Properties predicted by machine learning for materials that may not exist:

| Formula | Functional | Remark | Work of separation (WoS) [J/m2] |
|---|---|---|---|
| Cu₃Au(111) on top of brookite-type TiO₂(001) | ML-r2SCAN+rVV10 | this method failed a lab check | 0.90 |